A fitted model's guesses for real and hypothetical materials (not first-principles results).

According to ML-r2SCAN and r2SCAN+rVV10, Br2 K1 Li1 (P4/nmm, No. 129) has a static permittivity of 6.8. At the ML-r2SCAN+U and HSE06 level, NaCrP2O7 (P21) shows a static permittivity of 6.8. At the ML-DFT-r2SCAN level, Co3 Cu3 Ge1 S12 Si2 (P-1, No. 2) shows a static permittivity of 10.6. At the ML-DFT-r2SCAN level, HgZnGe2P4 (I-4) shows a static permittivity of 14.6.